Estimated by a model fitted to DFT

We ran estimated HSE06 on diffusing Cd interstitials with charge +2 in SiC (3C) and found that its diffusion barrier is 1.85 eV.
We ran ML-estimated HSE06 on the N interstitial carrying total charge +1 in Al2O3 (θ-phase) and found that its hopping barrier for long-range diffusion is 1.98 eV.